{"compound": "RhSbS", "space_group": "Pbca", "method": "ML-r2SCAN and r2SCAN+rVV10", "ε_inf": 17.8}
{"compound": "Sr3Re4SiO19", "space_group": "I4mm", "method": "ML-DFT (r2SCAN)", "electronic dielectric permittivity εel (r2SCAN meta-GGA)": 2.90}
{"compound": "NdAsO4", "space_group": "P21/c", "method": "ML-DFT (r2SCAN)", "ε_inf": 3.56}
{"compound": "ScInS2", "space_group": "R-3m", "method": "ML-hybrid DFT (HSE06)", "ε_inf": 8.6}
{"compound": "Sr2Nb9PoH3O25", "space_group": "Pc", "method": "ML-hybrid DFT (HSE06)", "ε_inf": 4.91}
{"compound": "KCo5Ge6Te9S8", "space_group": "P21/m", "method": "ML-hybrid DFT (HSE06)", "ε_inf": 9.6}
{"compound": "SnMnO4", "space_group": "Ama2", "method": "ML-r2SCANh", "ε_inf": 5.78}
{"compound": "Cs2LiScBr6", "space_group": "Fm-3m", "method": "ML-DFT (r2SCAN)", "electronic dielectric permittivity εel (r2SCAN meta-GGA)": 3.34}
{"compound": "Mg2Cd4TeS8", "space_group": "I222", "method": "ML-hybrid DFT (HSE06)", "ε_inf": 5.94}
{"compound": "ZnGaAlO4", "space_group": "Cmcm", "method": "ML-DFT (r2SCAN)", "ε_inf": 3.51}
{"compound": "K2Zr12O25", "space_group": "P1", "method": "ML-hybrid DFT (HSE06)", "ε_inf": 3.84}
{"compound": "MgPNS2", "space_group": "I41cd", "method": "ML-hybrid DFT (HSE06)", "ε_inf": 3.85}